Surrogate-model predictions

tetragonal Cu2HgSiTe4(001) with a cubic RuAl(110) overlayer / ML-predicted r²SCAN+rVV10 (remark: this method failed a lab check: work of separation) / work of separation 1.86 J/m^2
P63/mmc Zr(0001) on I-4 Zr3Te(110) / ML-predicted r²SCAN+rVV10 / work of separation 3.64 J/m^2
B1 NaI(100) with an α-Ti3SiC2(10-12) overlayer / ML-predicted r²SCAN+rVV10 (remark: this method failed a lab check: work of separation) / work of separation 0.45 J/m^2
hexagonal WSe2(0001) with a zinc-blende BeTe(111)A overlayer / ML-predicted r²SCAN+rVV10 / work of separation 0.23 J/m^2